These calculated values have been blurred a little, so none is exact

Compound; System; Theory; Remark; Diffusion barrier (along [0 0 1]) [eV]
HfO2; Al on Hf moving with a neighbouring V_Hf in the -5 charge state, polar orthorhombic; approximate HSE06; The guest and the vacancy have formal charges of one sign, so they may repel, and be kept together only by the definition; 2.09